Estimates for ideal, clean interfaces

{"formula": "Pm-3m Cu3Au(111) on P63/mmc Mo2GaC(0001)", "xc": "estimated r2SCAN+rVV10", "work of separation [J/m2]": 4.06}
{"formula": "CsCl-type PrMg(100) on top of B1 ThSe(100)", "xc": "estimated r2SCAN+rVV10", "work of separation [J/m2]": 1.17}
{"formula": "Fdd2 PdF4(010) on Fm-3m NiO(100)", "xc": "estimated r2SCAN+rVV10", "work of separation [J/m2]": 1.89}
{"formula": "Ga(010) on TiO2-ended BaTiO3(001) (cubic perovskite structure)", "xc": "estimated r2SCAN+rVV10", "remark": "this method failed a lab check: a work of adhesion's change between two substrates", "work of separation [J/m2]": 1.02}
{"formula": "hexagonal VB2(10-11) on top of tetragonal Zr3Te(101)", "xc": "estimated r2SCAN+rVV10", "work of separation [J/m2]": 3.12}
{"formula": "Al-terminated aluminium diboride-structured AlB2(0001)/AgMg(110) interface", "xc": "estimated r2SCAN+rVV10", "remark": "this method has passed no lab check, and failed one on pairs that react", "work of separation [J/m2]": 1.94}
{"formula": "t-HfO2(001) on top of orthorhombic Sr2SnS4(100)", "xc": "estimated r2SCAN+rVV10", "work of separation [J/m2]": 0.6}
{"formula": "rhombohedral Sb(0001) on top of tetragonal Ba2OTe(001)", "xc": "estimated r2SCAN+rVV10", "remark": "this method failed a lab check: work of separation", "work of separation [J/m2]": 0.33}
{"formula": "trigonal Sc2C(0001) on top of orthorhombic Ag3Sn(100)", "xc": "estimated r2SCAN+rVV10", "work of separation [J/m2]": 2.58}
{"formula": "orthorhombic LaRh(010) on top of orthorhombic CaZrO3(010)", "xc": "estimated r2SCAN+rVV10", "remark": "this method failed a lab check: work of separation", "work of separation [J/m2]": 2.19}
{"formula": "Fd-3m La2Hf2O7(110) on Pnma YScO3(100)", "xc": "estimated r2SCAN+rVV10", "work of separation [J/m2]": 1.24}
{"formula": "cubic Ca3SnO(110) on top of cubic OsSi(110)", "xc": "estimated r2SCAN+rVV10", "work of separation [J/m2]": 2.14}
{"formula": "R-3m YOF(0001) on R-3m Th3N4(0001)", "xc": "estimated r2SCAN+rVV10", "work of separation [J/m2]": 1.34}
{"formula": "hexagonal LaZn5(10-10) on top of face-centered cubic Al(100)", "xc": "estimated r2SCAN+rVV10", "work of separation [J/m2]": 2.47}
{"formula": "Fm-3m KCl(110) on Cmce BaSiN2(010)", "xc": "estimated r2SCAN+rVV10", "work of separation [J/m2]": 0.38}
{"formula": "tetragonal TaP(001) on top of tetragonal K2MgH4(001)", "xc": "estimated r2SCAN+rVV10", "remark": "this method failed a lab check: work of separation", "work of separation [J/m2]": 0.97}
{"formula": "cubic MgPd(110) on top of hexagonal Nb2AlC(0001)", "xc": "estimated r2SCAN+rVV10", "work of separation [J/m2]": 3.47}
{"formula": "tetragonal Nb4N5(100) on top of orthorhombic PdSi(101)", "xc": "estimated r2SCAN+rVV10", "work of separation [J/m2]": 1.97}
{"formula": "P4/mmm FePt(001) on Fm-3m LaP(100)", "xc": "estimated r2SCAN+rVV10", "remark": "this method failed a lab check: work of separation", "work of separation [J/m2]": 2.42}
{"formula": "3C-Ag(100) on top of cubic FeRh(110)", "xc": "estimated r2SCAN+rVV10", "work of separation [J/m2]": 2.76}
{"formula": "MgCu2-type YNi2(110) on top of hexagonal Pt2Ge(10-10)", "xc": "estimated r2SCAN+rVV10", "work of separation [J/m2]": 3.88}
{"formula": "tetragonal TaAs(103) on top of cubic Ca(111)", "xc": "estimated r2SCAN+rVV10", "work of separation [J/m2]": 2.12}
{"formula": "bct In(001) on top of cubic Co2MnGa(100)", "xc": "estimated r2SCAN+rVV10", "work of separation [J/m2]": 2.74}
{"formula": "P63/mmc Lu(0001) on Fm-3m PrH2(111)", "xc": "estimated r2SCAN+rVV10", "work of separation [J/m2]": 1.81}
{"formula": "R-3m MgCN2(01-12) on Pnna BiNbO4(010)", "xc": "estimated r2SCAN+rVV10", "work of separation [J/m2]": 0.29}
{"formula": "rhombohedral ZnPdF6(0001) on top of rhombohedral InF3(0001)", "xc": "estimated r2SCAN+rVV10", "work of separation [J/m2]": 0.76}
{"formula": "InSe(0001) (P-6m2) on top of hexagonal InN(0001)B", "xc": "estimated r2SCAN+rVV10", "work of separation [J/m2]": 0.38}
{"formula": "CsCl-type VTc(100) on top of defect chalcopyrite ZnAl2Te4(100)", "xc": "estimated r2SCAN+rVV10", "remark": "this method failed a lab check: work of separation", "work of separation [J/m2]": 2.01}
{"formula": "cubic RuAl(100) on top of monoclinic BaBiO3(010)", "xc": "estimated r2SCAN+rVV10", "remark": "this method failed a lab check: work of separation", "work of separation [J/m2]": 2.89}
{"formula": "cubic Fe4N(100) on top of cubic ZnGa2O4(100)", "xc": "estimated r2SCAN+rVV10", "remark": "this method failed a lab check: work of separation", "work of separation [J/m2]": 3.69}
{"formula": "tetragonal Zr3Te(110) on top of orthorhombic ScGe(010)", "xc": "estimated r2SCAN+rVV10", "work of separation [J/m2]": 2.92}
{"formula": "P4132 Nb3Al2C(110) on Fm-3m AcH2(110)", "xc": "estimated r2SCAN+rVV10", "work of separation [J/m2]": 1.92}